Compound, Functional, Remark, DC dielectric constant
amorphous Ge37As25Se38, ML-r²SCAN, a learned potential made the glass, 16.5
"a-Si-Zr-B-O-N (cation ratio Si:Zr:B = 77:18:5, N/(N+O) = 0.5)", ML-r²SCAN, a learned potential made the glass, 8.7